Estimated by a model fitted to DFT

We ran estimated r²SCAN+rVV10 on La(111) on YF3(001) (β-YF3 structure) (remark: this method failed a lab check: a work of adhesion's change between two substrates) and found that its ideal work of separation is 1.1 J/m².
We ran estimated r²SCAN+rVV10 on the cubic Cs$_{2}$TeCl$_{6}$(110)/antifluorite Na$_{2}$Te(110) interface and found that its ideal work of separation is 0.26 J/m².
We ran estimated r²SCAN+rVV10 on the cubic ThN(100)/tetragonal Y$_{2}$BiO$_{2}$(001) interface and found that its ideal work of separation is 1.75 J/m².
We ran estimated r²SCAN+rVV10 on C2/c Cu6Sn5(001) on Pnma Co2Si(100) and found that its ideal work of separation is 3.38 J/m².
When the tetragonal ZrSiSe(001)/tetragonal Fe$_{2}$B(211) interface is calculated with estimated r²SCAN+rVV10, the ideal work of separation is 1.22 J/m².
We ran estimated r²SCAN+rVV10 on the hexagonal MoP(10$\bar{1}$1)/rhombohedral LaAlO$_{3}$(10$\bar{1}$4) interface (remark: this method failed a lab check: work of separation) and found that its ideal work of separation is 1.73 J/m².
We ran estimated r²SCAN+rVV10 on Pm-3m TiRu(111) on Im-3m Nb(110) and found that its ideal work of separation is 4.62 J/m².
We ran estimated r²SCAN+rVV10 on the hexagonal Be(0001)/cubic ZrN(100) interface and found that its ideal work of separation is 2.19 J/m².
When the TaN(10$\bar{1}$0) [P$\bar{6}$2m]/cubic NbO(100) interface is calculated with estimated r²SCAN+rVV10, the ideal work of separation is 4.19 J/m².
We ran estimated r²SCAN+rVV10 on the tetragonal FePt(001)/hexagonal GaN(11$\bar{2}$0) interface (remark: this method failed a lab check: work of separation) and found that its ideal work of separation is 2.87 J/m².
When the tetragonal CoPt(100)/tetragonal CoSn$_{2}$(101) interface is calculated with estimated r²SCAN+rVV10, the ideal work of separation is 2.97 J/m².
We ran estimated r²SCAN+rVV10 on I4/mmm TiAl3(001) on I4/mcm Ta2B(001) and found that its ideal work of separation is 4.68 J/m².
When a Mg(0001) coating on Al-terminated Ti$_{2}$AlN(0001) is calculated with estimated r²SCAN+rVV10 (remark: this method has passed no lab check, and failed one on pairs that react), the ideal work of separation is 1.55 J/m².
When P6/mmm BaAg5(10-10) on Fm-3m LiCl(100) is calculated with estimated r²SCAN+rVV10 (remark: this method failed a lab check: work of separation), the ideal work of separation is 0.45 J/m².
We ran estimated r²SCAN+rVV10 on the CsCl-type ErMg(111)/tetragonal RbN$_{3}$(001) interface (remark: this method failed a lab check: work of separation) and found that its ideal work of separation is 1.52 J/m².
When the cubic ZrRh$_{3}$(110)/tetragonal Cu$_{2}$S(100) interface is calculated with estimated r²SCAN+rVV10 (remark: this method failed a lab check: work of separation), the ideal work of separation is 2.36 J/m².